Estimates, from a fitted model

# ML-estimated band gap [eV]; ML-estimated thermal conductivity λ [W/(m K)]; ML-estimated melting temperature [K]
K2PtC1.92Si0.08 (P-3m1) | 1.75, 2.81, 1195
CsGdSe2 | 3.07, 1.41, 1696
RbY2Ag3Se5 | 1.81, 0.69, 1318
Ca3Ag4Ge3Pb2O13 | 2.79, 0.98, 1250
Cs2AgTbBr6 | 3.96, 0.346, 959
GaBi0.24As0.76 | 0.48, 6.8, 1077
Rb4ZnP2 | 1.53, 1.14, 930
Hg2Ge0.95Si0.05Se4 | 1.22, 0.66, 949